Surrogate-model predictions

According to ML-predicted r²SCAN+rVV10, Mg$_2$NF(101) [I4$_1$/amd] covered by MgAg(110) [Pm-3m] (remark: this method failed a lab check: work of separation) has a work of separation of 0.96 J/m^2.

At the ML-predicted r²SCAN+rVV10 level, Ni$_3$P(110) [I-4] covered by Ti$_3$AlN(100) [Pm-3m] shows a work of separation of 3.42 J/m^2.

At the ML-predicted r²SCAN+rVV10 level, P21/c SrNb2O6(010) on P4/nmm BiOF(001) shows a work of separation of 0.94 J/m^2.

According to ML-predicted r²SCAN+rVV10, MgSc$_2$S$_4$(110) [Fd-3m] covered by Nb$_3$Sn(110) [Pm-3n] (remark: this method failed a lab check: work of separation) has a work of separation of 2.17 J/m^2.

At the ML-predicted r²SCAN+rVV10 level, RbTmO$_2$(10-14) [R-3m] covered by Cu$_6$Sn$_5$(100) [C2/c] (remark: this method failed a lab check: work of separation) shows a work of separation of 0.92 J/m^2.

At the ML-predicted r²SCAN+rVV10 level, SrO(100) [Fm-3m] covered by MoSi$_2$(001) [I4/mmm] (remark: this method failed a lab check: work of separation) shows a work of separation of 1.02 J/m^2.

According to ML-predicted r²SCAN+rVV10, CaS(100) [Fm-3m] covered by Pt(110) [Fm-3m] (remark: this method failed a lab check: work of separation) has a work of separation of 2.16 J/m^2.

According to ML-predicted r²SCAN+rVV10, Mg$_2$NF(101) [I4$_1$/amd] covered by DyCl$_3$(010) [Cmcm] has a work of separation of 0.49 J/m^2.

According to ML-predicted r²SCAN+rVV10, HoTl(110) [Pm-3m] covered by Nb$_3$Sn(110) [Pm-3n] has a work of separation of 3.16 J/m^2.

According to ML-predicted r²SCAN+rVV10, Al(111) on TiSi(110) (FeB structure) (remark: this method has passed no lab check, and failed one on pairs that react) has a work of separation of 2.1 J/m^2.

At the ML-predicted r²SCAN+rVV10 level, RuAl(100) [Pm-3m] covered by Zr$_3$AlN(021) [Cmcm] shows a work of separation of 6.07 J/m^2.

At the ML-predicted r²SCAN+rVV10 level, K$_3$Bi(10-10) [P6$_3$/mmc] covered by Ba$_4$Ta$_2$O$_9$(0001) [P6$_3$/m] shows a work of separation of 0.79 J/m^2.

According to ML-predicted r²SCAN+rVV10, Pt$_3$Sn(111) deposited on TaN-terminated TaN(11−21) (ε-TaN structure) (remark: this method has passed no lab check, and failed one on pairs that react) has a work of separation of 2.97 J/m^2.

At the ML-predicted r²SCAN+rVV10 level, NiB(010) on top of RbLaS2(10-14) (remark: this method failed a lab check: work of separation) shows a work of separation of 0.79 J/m^2.

At the ML-predicted r²SCAN+rVV10 level, TiAlN$_2$(110) [P4/mmm] [rock salt (100)] covered by CuAu(001) [P4/mmm] shows a work of separation of 2.61 J/m^2.

At the ML-predicted r²SCAN+rVV10 level, ZrB$_2$(0001) [P6/mmm] covered by TaN(100) [Fm-3m] shows a work of separation of 4.48 J/m^2.

At the ML-predicted r²SCAN+rVV10 level, CoAl(110) deposited on B-terminated ReB$_2$(0001) (rhenium diboride type) (remark: this method has passed no lab check, and failed one on pairs that react) shows a work of separation of 3.32 J/m^2.

At the ML-predicted r²SCAN+rVV10 level, F-43m SiC(110) on Fm-3m Cs2ZrCl6(110) shows a work of separation of 0.69 J/m^2.

According to ML-predicted r²SCAN+rVV10, I41/a SrWO4(001) on I4/mcm KN3(001) has a work of separation of 0.51 J/m^2.

According to ML-predicted r²SCAN+rVV10, Nb(111) [Im-3m] covered by Pd$_{13}$Te$_3$(111) [Fd-3m] has a work of separation of 5.01 J/m^2.

According to ML-predicted r²SCAN+rVV10, Ru$_5$Si$_3$(010) [Pbam] covered by CuSe$_2$(010) [Pnnm] has a work of separation of 2.23 J/m^2.

According to ML-predicted r²SCAN+rVV10, ZnSnAs$_2$(110) [I-42d] covered by Pt(111) [Fm-3m] (remark: this method failed a lab check: work of separation) has a work of separation of 2.41 J/m^2.

At the ML-predicted r²SCAN+rVV10 level, MoP(10-11) [P-6m2] covered by NdGa$_2$(10-11) [P6/mmm] shows a work of separation of 2.83 J/m^2.

At the ML-predicted r²SCAN+rVV10 level, CuAl$_2$(101) [I4/mcm] covered by Cd(0001) [P6$_3$/mmc] shows a work of separation of 1.35 J/m^2.

At the ML-predicted r²SCAN+rVV10 level, SrZn$_2$As$_2$(0001) [P-3m1] covered by Al$_2$O$_3$(0001) [R-3c] shows a work of separation of 0.97 J/m^2.

According to ML-predicted r²SCAN+rVV10, BaS$_3$(101) [P-42$_1$m] covered by Nd$_2$O$_2$Se(0001) [P-3m1] has a work of separation of 0.73 J/m^2.

At the ML-predicted r²SCAN+rVV10 level, Au(110) [Fm-3m] covered by TiC(100) [Fm-3m] shows a work of separation of 1.88 J/m^2.

At the ML-predicted r²SCAN+rVV10 level, Hf$_3$Si$_2$(100) [P4/mbm] covered by In(110) [I4/mmm] shows a work of separation of 2.4 J/m^2.

According to ML-predicted r²SCAN+rVV10, Mo(110) [Im-3m] covered by TaSi$_2$(0001) [P6$_4$22] has a work of separation of 4.95 J/m^2.

At the ML-predicted r²SCAN+rVV10 level, Nb$_3$Au(110) [Pm-3n] covered by Ti$_5$Si$_3$(10-10) [P6$_3$/mcm] shows a work of separation of 4.77 J/m^2.

At the ML-predicted r²SCAN+rVV10 level, BaO$_2$(110) [I4/mmm] covered by Ni$_3$P(110) [I-4] (remark: this method failed a lab check: work of separation) shows a work of separation of 0.87 J/m^2.

According to ML-predicted r²SCAN+rVV10, KErTe$_2$(10-11) [R-3m] covered by Nb(100) [Im-3m] (remark: this method failed a lab check: work of separation) has a work of separation of 1.26 J/m^2.